Surrogate-model predictions for real and hypothetical materials (not calculations):

With ML-r2SCAN with HSE06's shift, we obtain for amorphous Zr14.4Hf10.5Al10.2O65 (remark: a learned potential made the glass; this method failed a lab check) an estimated Tauc bandgap E_g of 5.3 eV.

Calculations on orthorhombic LaGe2Zn (Pmmn) with ML-DFT (r2SCAN) yield a plasma frequency ω_p of 4.0 eV.

With ML-HSE06 with spin–orbit coupling, we obtain for the Ge/Si0.78125Ge0.09375Sn0.125 heterojunction (substrate: Ge(110)) (remark: this method failed a lab check) an electron barrier from Ge into Si0.78125Ge0.09375Sn0.125 of -0.3 eV.

Calculations on tetragonal Y4Zr3O12(221) surface (P4/nbm) with ML-DFT (r2SCAN) yield an IP of 6.1 eV.